Estimated by a model fitted to DFT

titanium disilicide (010) (Fddd) on an orthorhombic copper germanium telluride (101) substrate by surrogate r2SCAN+rVV10 → work of separation 1.4 J/m²
Pm-3m VIr3(100) on I-4 Cu2ZnSnS4(001) by surrogate r2SCAN+rVV10 (remark: this method failed a lab check: work of separation) → work of separation 2.7 J/m²
cubic LiTl (100) on a rhombohedral lanthanum aluminate (10-14) substrate by surrogate r2SCAN+rVV10 (remark: this method failed a lab check: work of separation) → work of separation 1.1 J/m²
hexagonal lithium nitride (10-10) on a hexagonal gallium(II) sulfide (0001) substrate by surrogate r2SCAN+rVV10 → work of separation 0.4 J/m²
hexagonal trititanium aluminide (10-10) on an orthorhombic thallium(III) fluoride (010) substrate by surrogate r2SCAN+rVV10 (remark: this method failed a lab check: work of separation) → work of separation 7.6 J/m²
Fm-3m SnF3(110) on P21/c SrBiO3(010) by surrogate r2SCAN+rVV10 → work of separation 1.8 J/m²
Pn-3m Cu2O(110) on I4/mmm Ba3In2O6(001) by surrogate r2SCAN+rVV10 → work of separation 1.6 J/m²
P63/mmc Nb2AlC(0001) on Fm-3m ThO2(110) by surrogate r2SCAN+rVV10 (remark: this method failed a lab check: work of separation) → work of separation 1.7 J/m²
cubic NbIr3 (110) on a cubic TiW (111) [bcc (111)] substrate by surrogate r2SCAN+rVV10 → work of separation 6.7 J/m²
Pnma TiSi(110) on C2/m NbTe2(10-1) by surrogate r2SCAN+rVV10 → work of separation 1 J/m²
orthorhombic TaNi3 (100) on a rhombohedral Pd20Te7 (11-20) substrate by surrogate r2SCAN+rVV10 → work of separation 3.3 J/m²
cubic ZrRh3 (111) on a tetragonal Nb4O5 (100) substrate by surrogate r2SCAN+rVV10 → work of separation 4 J/m²